Formula; Theory; Remark; Result
PbZrO3/LaYO3 heterostructure, (001) orientation, at the in-plane lattice constant of SrTiO3; an ML model of a dielectric-dependent hybrid with spin–orbit coupling; this method failed a lab check; valence-band edge of PbZrO3 above that of LaYO3 0.80 eV
PbZr0.75Sn0.25O3/La0.5Y0.5ScO3 heterostructure, (001) orientation, at the in-plane lattice constant of LaScO3; an ML model of a dielectric-dependent hybrid with spin–orbit coupling; this method failed a lab check; valence-band edge of PbZr0.75Sn0.25O3 above that of La0.5Y0.5ScO3 0.68 eV
Sr0.5Pb0.5ZrO3/K0.5Na0.5Ta0.25Nb0.75O3 heterostructure, (001) orientation, at the in-plane lattice constant of GdScO3; an ML model of a dielectric-dependent hybrid with spin–orbit coupling; this method failed a lab check; valence-band edge of Sr0.5Pb0.5ZrO3 above that of K0.5Na0.5Ta0.25Nb0.75O3 0.98 eV
β-Al0.25Lu0.25Sc1.5O3/β-Al0.75Ga1.25O3 heterostructure, (001) orientation, at the in-plane lattice constant of β-AlIn0.25Ga0.75O3; an ML model of a dielectric-dependent hybrid with spin–orbit coupling; this method failed a lab check; valence-band edge of β-Al0.25Lu0.25Sc1.5O3 above that of β-Al0.75Ga1.25O3 0.24 eV
β-Al0.75Ga1.25O3/β-Al1.25In0.25Ga0.5O3 heterostructure, (001) orientation, at the in-plane lattice constant of β-Al1.5In0.25Ga0.25O3; an ML model of a dielectric-dependent hybrid with spin–orbit coupling; this method failed a lab check; valence-band edge of β-Al0.75Ga1.25O3 above that of β-Al1.25In0.25Ga0.5O3 0.12 eV
KTa0.5Nb0.5O3/BaZrO3 on PbHfO3(001); an ML model of a dielectric-dependent hybrid with spin–orbit coupling; this method failed a lab check; valence-band edge of KTa0.5Nb0.5O3 above that of BaZrO3 0.50 eV
SrTi0.75Ge0.25O3/Ba0.5Sr0.5Zr0.75Sn0.25O3 heterostructure, (001) orientation, at the in-plane lattice constant of PbZr0.25Hf0.75O3; an ML model of a dielectric-dependent hybrid with spin–orbit coupling; this method failed a lab check; valence-band edge of SrTi0.75Ge0.25O3 above that of Ba0.5Sr0.5Zr0.75Sn0.25O3 0.91 eV
Ba0.5Pb0.5HfO3/SrSnO3 heterostructure, (001) orientation, at the in-plane lattice constant of BiScO3; an ML model of a dielectric-dependent hybrid with spin–orbit coupling; this method failed a lab check; valence-band edge of Ba0.5Pb0.5HfO3 above that of SrSnO3 1.14 eV
YAl0.5Sc0.5O3/KTaO3 heterostructure, (001) orientation, at the in-plane lattice constant of SrTiO3; an ML model of a dielectric-dependent hybrid with spin–orbit coupling; this method failed a lab check; valence-band edge of YAl0.5Sc0.5O3 above that of KTaO3 0.03 eV
SrSn0.25Ti0.75O3/Y0.5Bi0.5ScO3 heterostructure, (001) orientation, at the in-plane lattice constant of CaHf0.25Ti0.75O3; an ML model of a dielectric-dependent hybrid with spin–orbit coupling; this method failed a lab check; valence-band edge of SrSn0.25Ti0.75O3 above that of Y0.5Bi0.5ScO3 -1.25 eV
β-Ga2O3/β-AlGaO3 on β-Al1.25Ga0.75O3(010); an ML model of a dielectric-dependent hybrid with spin–orbit coupling; this method failed a lab check; valence-band edge of β-Ga2O3 above that of β-AlGaO3 0.02 eV
KTa0.25Nb0.75O3/BiScO3 heterostructure, (001) orientation, at the in-plane lattice constant of SrZr0.75Sn0.25O3; an ML model of a dielectric-dependent hybrid with spin–orbit coupling; this method failed a lab check; valence-band edge of KTa0.25Nb0.75O3 above that of BiScO3 -0.37 eV